Estimated by a model fitted to DFT

{"compound": "ZnSe", "system": "mobile interstitial C with charge -1, zinc-blende", "method": "ML-estimated r2SCAN", "migration enthalpy [eV]": 0.84}
{"compound": "ZrO2", "system": "Zn_Zr-V_Zr pair in charge state -6, tetragonal", "method": "ML-HSE06", "hopping barrier for long-range diffusion [eV]": 2.62}
{"compound": "BAs", "space_group": "F-43m", "system": "Ti migration by the vacancy mechanism, zinc-blende, on B's site, paired with a vacancy of B, charge +1", "method": "ML-estimated r2SCAN", "migration barrier [eV]": 4.01}
{"compound": "YF3", "system": "Ba in interstitial configuration carrying total charge +2, orthorhombic", "method": "ML-estimated r2SCAN", "migration barrier [eV]": 1.57}
{"compound": "C", "system": "interstitially diffusing Re, q = +1, diamond-cubic", "method": "surrogate HSE06", "migration barrier [eV]": 3.95}
{"compound": "TiO2", "system": "+1 state of vacancy-mediated F_O (V_O partner), anatase", "method": "ML-predicted r2SCAN", "migration barrier [eV]": 2.39}
{"compound": "zinc-blende ZnTe", "system": "-1 state of P interstitial", "method": "ML-r2SCAN", "rate-limiting migration barrier [eV]": 0.8}
{"compound": "Y2O3", "space_group": "Ia-3", "system": "interstitial P diffusion, bixbyite, charge +5", "method": "estimated r2SCAN", "activation energy for migration [eV]": 2.65}
{"compound": "LiTaO3", "system": "+4 state of mobile interstitial Hf, rhombohedral", "method": "estimated HSE06", "rate-limiting migration barrier [eV]": 3.61}
{"compound": "Al2O3", "system": "-2 state of Re substituting Al and migrating via a Al vacancy, θ-phase", "method": "surrogate r2SCAN", "energy barrier for diffusion (excluding formation) [eV]": 2.93}
{"compound": "AlN", "system": "Mo(i)^+3, wurtzite", "method": "ML-predicted r2SCAN", "diffusion barrier [eV]": 2.33}
{"compound": "YOF", "system": "Zr_i carrying total charge +2, rhombohedral", "method": "ML-estimated r2SCAN", "migration barrier [eV]": 1.8}
{"compound": "fluorite-type NiSi2", "system": "Ga on Ni moving with a neighbouring V_Ni", "method": "ML-predicted r2SCAN", "migration enthalpy [eV]": 3.48}
{"compound": "zinc-blende GaP", "system": "Mn on the Ga site paired with a Ga vacancy in the -2 charge state", "method": "estimated HSE06", "diffusion barrier [eV]": 2.29}
{"compound": "GaN", "system": "interstitially diffusing Fe carrying total charge +3, wurtzite", "method": "surrogate r2SCAN", "migration barrier [eV]": 1.47}
{"compound": "β-Si3N4", "system": "C in interstitial configuration, q = 0", "method": "ML-predicted r2SCAN", "migration enthalpy [eV]": 1.23}
{"compound": "CdTe", "system": "F_Te–V_Te complex, q = +1, zinc-blende", "method": "ML-predicted r2SCAN", "kinetic barrier to long-range diffusion [eV]": 1.64}
{"compound": "ZrSiO4", "space_group": "I41/amd", "system": "Hf migration by the interstitial mechanism, zircon-type, charge +2", "method": "estimated r2SCAN", "long-range migration barrier [eV]": 0.52}
{"compound": "InGaAs2", "space_group": "P-4m2", "system": "Se_As bound to a nearest-neighbour As vacancy in charge state 0, ordered zinc-blende", "method": "surrogate HSE06", "migration barrier [eV]": 2.58}
{"compound": "In2O3", "system": "Fe_In-V_In pair in the -1 charge state, bixbyite", "method": "ML-predicted r2SCAN", "activation energy for migration [eV]": 2.34}
{"compound": "SiC", "system": "Y_C bound to a nearest-neighbour C vacancy [-2], 3C", "method": "ML-r2SCAN", "kinetic barrier to long-range diffusion [eV]": 4.43}
{"compound": "SrTiO3", "space_group": "I4/mcm", "system": "interstitial Re diffusion, tetragonal, charge +5", "method": "ML-estimated HSE06", "energy barrier for diffusion (excluding formation) [eV]": 2.63}
{"compound": "rock-salt TaC", "system": "Zr_C–V_C complex", "method": "ML-estimated r2SCAN", "migration energy [eV]": 4.5}
{"compound": "InP", "space_group": "F-43m", "system": "migration of interstitial potassium, zinc-blende, charge +1", "method": "estimated HSE06", "migration barrier [eV]": 1.17}
{"compound": "ZnO", "space_group": "P63mc", "system": "Mn migration by the vacancy mechanism, wurtzite, on Zn's site, paired with a vacancy of Zn, charge -1", "method": "ML-r2SCAN", "activation energy for migration [eV]": 1.19}
{"compound": "wurtzite BeO", "system": "diffusing Au interstitials with charge -1", "method": "ML-HSE06", "migration barrier [eV]": 0.96}
{"compound": "AlAs", "system": "diffusing B interstitials with charge +3, zinc-blende", "method": "ML-estimated r2SCAN", "energy barrier for diffusion (excluding formation) [eV]": 0.76}
{"compound": "TiN", "space_group": "Fm-3m", "system": "vacancy-mediated Zr diffusion, rock-salt, on N's site, paired with a vacancy of N", "method": "ML-r2SCAN", "migration energy [eV]": 3.76}
{"compound": "HfSiO4", "space_group": "I41/amd", "system": "P migration by the vacancy mechanism, zircon-type, on O's site, paired with a vacancy of O, charge -1", "method": "ML-predicted r2SCAN", "kinetic barrier to long-range diffusion [eV]": 4.05}
{"compound": "SiO2", "space_group": "P3221", "system": "vacancy-mediated Te diffusion, α-quartz, on O's site, paired with a vacancy of O, charge -2", "method": "ML-predicted r2SCAN", "rate-limiting migration barrier [eV]": 4.92}
{"compound": "GaAs", "space_group": "F-43m", "system": "Sr atom at an interstitial site, q = +2, zinc-blende", "method": "ML-HSE06", "migration barrier [eV]": 1.48}
{"compound": "MgO", "system": "-1 state of Sb_Mg + V_Mg complex, rock-salt", "method": "ML-r2SCAN", "rate-limiting migration barrier [eV]": 2.76}